Estimates, from a fitted model

Columns: ML-estimated fundamental gap [electron volts]; ML-estimated atomic volume Ω [Å³]
Ge0.6Sn0.4S2 3.1, 25.1
Cs3Sb1.68Bi0.32Cl9 2.9, 33.2
Tl2O0.3S4.7 2.0, 25.9
Ag2Se0.89S0.11 0.49, 20.3
Al2GePbSe6 2.0, 25.8
Ga2O2.92Sb0.08 4.6, 10.81
Si4PdP4 1.6, 17.83
LaP0.9As0.1 0.44, 27.5
CdS0.16Te0.84 1.4, 31.9
Ca0.9Zn0.1Se 3.6, 25.6
Pb0.6633Ba0.0067Gd0.22TiO3 3.5, 12.52
DyRbSe3Zn 2.5, 28.4
GaSnSbSe 0.52, 27.6
Ba2HfS2Se1.75Te0.25 1.5, 29.0
Na0.5GePb1.65Ta0.1S4 2.0, 24.7
LaS3 2.4, 22.6
Ca2Ru2S3O2 0.53, 16.26
Sr2YbBi2 0.46, 36.0
RbMn2BCl2O3 4.9, 19.87
Yb4InAsS9 1.7, 22.1
Cd3As0.9P1.1 0.24, 23.8
P1.6In0.4Pt 0.60, 17.10
Sn0.57Te0.2Pb0.8S0.43 0.47, 28.7
K2NbAgSe4 (Fddd) 2.1, 30.4
BaCoH4 1.8, 12.26
CsLaSiO4 6.6, 16.66
Na2Tl2CdSn4Cl14 3.3, 28.2
Ba7Er2Cr2Rh2O16 1.9, 15.27
ScV2Bi6AuO17 2.2, 14.70
Mg1.7Zn0.3PN3 4.8, 10.94
Cu2ZnSn0.12Si0.88S4 2.7, 18.44
Bi2ClEu0.8Gd0.2O4 2.1, 16.80